Estimates from a network trained on simulations for real and hypothetical materials (not first-principles results).

| compound | functional | remark | formation energy per atom (E_form) [eV/atom] |
|---|---|---|---|
| Y₀.₅₂Si₀.₄Ge₀.₀₈O₁.₇₄ glass | ML-r2SCAN+rVV10 | a learned potential made the glass | -3.4 |
| SiBAlOxNy glass (Si:B:Al = 78:13:9, O:N = 51:49) | ML-r2SCAN+rVV10 | a learned potential made the glass | -1.9 |
| In₀.₈₂Ti₀.₁Te₀.₀₈O₁.₅₉ glass | ML-r2SCAN+rVV10 | a learned potential made the glass | -1.9 |
| Si₀.₄₅Al₀.₃₂P₀.₂₃O₁.₉₅₅ glass | ML-r2SCAN+rVV10 | a learned potential made the glass | -2.9 |
| Ta₀.₃₅Cu₀.₁₄N₀.₅₁ glass | ML-r2SCAN | a learned potential made the glass | -0.8 |
| In₀.₃₆Sn₀.₃Ge₀.₂₄W₀.₁O₁.₉₂ glass | ML-r2SCAN+rVV10 | a learned potential made the glass | -1.8 |
| Ga₀.₂₁Ge₀.₄₄Se₀.₃₅ glass | ML-r2SCAN+rVV10 | a learned potential made the glass | -0.2 |
| Sb₀.₆₁P₀.₁₃Te₀.₂₆ glass | ML-r2SCAN+rVV10 | a learned potential made the glass | 0.1 |
| Al₀.₅₁Si₀.₂₉La₀.₂O₁.₆₄₅ glass | ML-r2SCAN+rVV10 | a learned potential made the glass | -3.3 |
| Al₀.₈₃Zr₀.₁₂Ta₀.₀₅O₁.₆₁ glass | ML-r2SCAN+rVV10 | a learned potential made the glass | -3.3 |
| amorphous Si85Sr15 oxynitride with 20% N | ML-r2SCAN+rVV10 | a learned potential made the glass | -2.6 |
| HfSiYOxNy glass (Hf:Si:Y = 74:21:5, O:N = 66:34) | ML-r2SCAN+rVV10 | a learned potential made the glass | -2.9 |
| Y₀.₅₄Zr₀.₂Si₀.₁₄La₀.₁₂O₁.₆₇ glass | ML-r2SCAN+rVV10 | a learned potential made the glass | -3.7 |
| amorphous B36Si28La25Hf11 oxide | ML-r2SCAN+rVV10 | a learned potential made the glass | -3.2 |
| non-crystalline Co₀.₄₃Fe₀.₃₁Ta₀.₁₆Nb₀.₁ | ML-r2SCAN | a learned potential made the glass | 0.1 |
| Ge₀.₁₁Te₀.₅₄Se₀.₃₅ glass | ML-r2SCAN+rVV10 | a learned potential made the glass | 0.0 |
| Ge₀.₆Hf₀.₄O₂ glass | ML-r2SCAN+rVV10 | a learned potential made the glass | -2.5 |
| amorphous Mo75Sr15Hf10 oxide | ML-r2SCAN+rVV10 | a learned potential made the glass | -2.6 |
| SiBAlOxNy glass (Si:B:Al = 78:14:8, O:N = 51:49) | ML-r2SCAN+rVV10 | a learned potential made the glass | -1.9 |
| amorphous Ge20Se70Te10 | ML-r2SCAN+rVV10 | a learned potential made the glass | -0.1 |
| amorphous 70.9Al2O3-20.5HfO2-8.5SrO (mol%) | ML-r2SCAN+rVV10 | a learned potential made the glass | -3.3 |
| amorphous P41Ag22Se37 | ML-r2SCAN+rVV10 | a learned potential made the glass | 0.0 |
| amorphous Si58B24Na10Ni8 oxide | ML-r2SCAN+rVV10 | a learned potential made the glass | -2.8 |
| Te₀.₇₇Al₀.₁₆Si₀.₀₇O₁.₉₂ glass | ML-r2SCAN+rVV10 | a learned potential made the glass | -1.5 |